# Approximate values from a learned model for possibly hypothetical materials (not simulated directly)

[ML-r²SCAN] Ba4Al3Rh2Cl3 (P6_3/mmc, no. 194): resistivity times mean free path = 51.6 ×10⁻¹⁶ Ω m²
[ML-r²SCAN] SrNiSn3 (I4mm): resistivity times mean free path = 20.4 ×10⁻¹⁶ Ω m²
[ML-r²SCAN] NiRhSi2 (P4mm, no. 99): resistivity times mean free path = 15.6 ×10⁻¹⁶ Ω m²
[ML-r²SCAN] Y2Pd3PtMg2 (P3m1): resistivity times mean free path = 15.2 ×10⁻¹⁶ Ω m²
[ML-r²SCAN] BaGe4 (P63/m): resistivity times mean free path = 20.0 ×10⁻¹⁶ Ω m²
[ML-r²SCAN] La2NiCu3Si4 (P-4m2, no. 115): resistivity times mean free path = 14.1 ×10⁻¹⁶ Ω m²
[ML-r²SCAN] Ca4Si2N (I41/amd): resistivity times mean free path = 46.6 ×10⁻¹⁶ Ω m²
[ML-r²SCAN] Y7Te (P222_1, no. 17): resistivity times mean free path = 56.0 ×10⁻¹⁶ Ω m²
[ML-r²SCAN] Y6In13Al4 (Im-3m, no. 229): resistivity times mean free path = 24.8 ×10⁻¹⁶ Ω m²
[ML-r²SCAN] ThAu2 (P6/mmm): resistivity times mean free path = 13.9 ×10⁻¹⁶ Ω m²
[ML-r2SCAN+rVV10] Rb4Ag3Cl10 (I4/mmm, no. 139): resistivity times mean free path = 43.5 ×10⁻¹⁶ Ω m²
[ML-r²SCAN] InTa4Se4O4 (F-43m): resistivity times mean free path = 65 ×10⁻¹⁶ Ω m²
[ML-r²SCAN] Mg4Rh5Ga (P4/mmm, no. 123): resistivity times mean free path = 10.0 ×10⁻¹⁶ Ω m²
[ML-r²SCAN] CoNi6Ru3Pt6 (P4/mmm, no. 123): resistivity times mean free path = 8.7 ×10⁻¹⁶ Ω m²
[ML-r²SCAN] Dy2Au4InZn3 (P-4m2, no. 115): resistivity times mean free path = 12.6 ×10⁻¹⁶ Ω m²
[ML-r²SCAN] V5NiRu6 (Immm, no. 71): resistivity times mean free path = 15.2 ×10⁻¹⁶ Ω m²
[ML-r²SCAN] Bi2PdB (Amm2): resistivity times mean free path = 15.3 ×10⁻¹⁶ Ω m²
[ML-r²SCAN] Cs7Eu7Y6P5H21F (R3m, no. 160): resistivity times mean free path = 452 ×10⁻¹⁶ Ω m²
[ML-r²SCAN] NiTi2V2N3 (P3): resistivity times mean free path = 22.9 ×10⁻¹⁶ Ω m²
[ML-r²SCAN] Hf12Al4Re9SbMo (P-6): resistivity times mean free path = 35.9 ×10⁻¹⁶ Ω m²
[ML-r²SCAN] Er8Ga2Sn (C2/m, no. 12): resistivity times mean free path = 33.3 ×10⁻¹⁶ Ω m²
[ML-r²SCAN] Co2TiAl (Fm-3m, no. 225): resistivity times mean free path = 16.5 ×10⁻¹⁶ Ω m²
[ML-r²SCAN] Ni15AlSi4 (P4/mmm, no. 123): resistivity times mean free path = 26.8 ×10⁻¹⁶ Ω m²
[ML-r²SCAN] Y2Ru3IrMg2 (P3m1): resistivity times mean free path = 18.0 ×10⁻¹⁶ Ω m²
[ML-r²SCAN] Y4Ta6Pt2AuI3 (P1, no. 1): resistivity times mean free path = 38.2 ×10⁻¹⁶ Ω m²
[ML-r²SCAN] CaGa3Pd3Pb4 (P-6m2): resistivity times mean free path = 18.3 ×10⁻¹⁶ Ω m²
[ML-r²SCAN] Cu14Ag2PPd8Pt2 (P3m1): resistivity times mean free path = 15.8 ×10⁻¹⁶ Ω m²
[ML-r²SCAN] ScTa2AlB4 (P63/mmc): resistivity times mean free path = 23.8 ×10⁻¹⁶ Ω m²
[ML-r²SCAN] W2RuIr (I-4m2, no. 119): resistivity times mean free path = 6.43 ×10⁻¹⁶ Ω m²
[ML-r²SCAN] Y3Ca4Ag4 (Immm, no. 71): resistivity times mean free path = 21.5 ×10⁻¹⁶ Ω m²
[ML-r²SCAN] CuPt2 (I4/mmm): resistivity times mean free path = 6.8 ×10⁻¹⁶ Ω m²
[ML-r²SCAN] Cs2RbBa2Sr4P3 (Cmm2, no. 35): resistivity times mean free path = 122 ×10⁻¹⁶ Ω m²